hexagonal RbAgBrF in P-6m2, No. 187 / ML-r²SCAN+rVV10 / electron eff. mass (ab plane) 0.4 m0
trigonal KCuHgSiTe4 in P31, No. 144 / ML-r²SCAN+rVV10 / electron eff. mass (ab plane) 0.3 m0
rhombohedral La6O8Se in R-3, No. 148 / ML-r2SCAN / electron eff. mass (ab plane) 1.4 m0
Na2IF in P4/nmm / ML-r²SCAN+rVV10 / electron eff. mass (ab plane) 0.4 m0
rhombohedral RbErS2 in R-3m, No. 166 / ML-r²SCAN+rVV10 / electron eff. mass (ab plane) 0.5 m0
Cs3Er2Br9 in R-3c / ML-r²SCAN+rVV10 / electron eff. mass (ab plane) 2.4 m0
rhombohedral Rb2(AsO4)3 in R-3, No. 148 / ML-r²SCAN+U / electron eff. mass (ab plane) 20 m0
trigonal BaSnSO6 in P312, No. 149 / ML-r2SCAN / electron eff. mass (ab plane) 0.5 m0